Estimates for ideal, clean interfaces

formula	theory	remark	work of separation [J/m²]
Y(0001)/CaWO<sub>4</sub>(001) interface	estimated r²SCAN+rVV10	this method failed a lab check: a work of adhesion's change between two substrates	1.75
In(101)/NiSi(111) interface	estimated r²SCAN+rVV10	this method has passed no lab check, and failed one on pairs that react	1.81
Immm V3B4(001) on Fm-3m NdTe(100)	estimated r²SCAN+rVV10	-	2.23
hexagonal LaCu<sub>2</sub>(0001) on top of hexagonal Ti(10-11)	estimated r²SCAN+rVV10	-	3.63
hexagonal MoP(0001) on top of cubic Pd(100)	estimated r²SCAN+rVV10	-	5.02
cubic Ag(110) on top of tetragonal ZrH<sub>2</sub>(101)	estimated r²SCAN+rVV10	-	1.87
P-3m1 Ti2O(01-11) on I-4 ZnIn2Se4(001)	estimated r²SCAN+rVV10	this method failed a lab check: work of separation	2.19
cubic Rh<sub>2</sub>P(100) on top of tetragonal Ni<sub>3</sub>P(100)	estimated r²SCAN+rVV10	-	4.13